RbPbLaCl6 [#163] / ML-r2SCAN+rVV10 / electron effective mass m*: 21.0 m₀